These calculated values have been blurred a little, so none is exact.

Note on Mg on Zr's site next to Si on Zr's site in monoclinic ZrO2 (P21/c) (remark: some electrons of Mg_Zr–Si_Zr(-3) may be the host's own): pairing energy (Mg_Zr′′ + Si_Zr′ → (Mg_Zr-Si_Zr)′′′, isolated defects minus complex) with approximate HSE06 is 0.25 eV.
Evaluating the migration barrier within the (0 0 1) plane for W migration by the interstitial mechanism in La2O3 (P-3m1, hexagonal, charge +2) with approximate HSE06 gives 1.79 eV.
Q: What is the approximate r²SCAN (Ansatz, unrelaxed) segregation energy E_seg from the bulk for Si-site Ga at the junction of amorphous Ti0.33(Si,Ge)0.67 with Si0.5Ge0.5 (sample no. 3, layer 1, site no. 1, local environment: 1 Ge, 3 Si)? A: -0.13 eV.
Approximate r2SCAN puts the (1+/0) CTL above the VBM for P on Si's site next to a vacancy of Si in diamond cubic Si (Fd-3m) at -0.22 eV.
For P replacing Ge or Si at the interface between Si0.5Ge0.5 and the Si(001) substrate (1.69×10¹⁴ cm⁻²) (remark: the alloy is an ordered stand-in), the energy of the Ge-site substitutional defect in the first atomic layer on the Si0.5Ge0.5 side, relative to the primary interface site expected from approximate r2SCAN is about 0.10 eV.
We consider Ta on Sn's site next to a vacancy of Sn in rutile SnO2 (P42/mnm) (remark: Ta_Sn–v_Sn can rearrange into a lower defect), for which the approximate HSE06 metastable (1-/2-) CTL below the CBM is 0.8 eV.
The approximate r²SCAN+rVV10 number for the unrelaxed work of separation W_sep of the As(0001)/WSSe monolayer (S side down) contact is 0.22 J m⁻².
Next is C on Ga's site next to Ca on Ga's site in wurtzite GaN (P63mc), where approximate r2SCAN puts the (1+/0) CTL above the VBM at about 0.66 eV.
Within the approximate r²SCAN+rVV10 with HSE06 band edges approximation, the conduction band lineup (film measured from the substrate) for the Ba3In2O6(001) (I4/mmm)/Ge(100) (Fd-3m) interface takes the value -1.25 eV.
For Si0.625Ge0.375/Ge on Ge(001), we find the approximate HSE06 + spin-orbit coupling conduction band lineup (second layer measured from the first layer) to be about 0.49 eV.
Estimated conduction band lineup (top layer measured from the bottom layer) for ZrSSe on MoTe2 (remark: unreliable, as it has next to no gap) (approximate r²SCAN+rVV10 with HSE06 band edges): -1.26 eV.
We consider the yttrium-zirconium pair (Y_Hf–Zr_Hf) in monoclinic hafnium(IV) oxide (P21/c), for which the approximate PBE0 (0/1-) CTL above the VBM is 1.46 eV.
Based on approximate r2SCAN, the minimum computed energy of the pair at 3.98 Å relative to the pair at its shortest separation (total charge 0) for the selenium-vacancy pair (Se_S–V_Mo) in 2H-moly disulfide (P63/mmc) is estimated at 0.02 eV.
